| Compound | Symmetry | Case | Method | VBM depth below vacuum [eV] |
|---|---|---|---|---|
| Al3 Ca4 O12 Sc3 Se1 | P1 | (112) surface plane | ML-r2SCAN+rVV10 | 4.90 |
| Ge1 N4 Si1 W1 Zn1 | Pc | (010) surface plane | ML-r2SCAN | 4.50 |
| germanium(IV) oxide | Pna2<sub>1</sub> | (100) surface plane | ML-r2SCAN | 8.01 |
| Mg2Ga2SiO6(OH)2 | I-42m | (100) surface | ML-r2SCAN+rVV10 | 6.80 |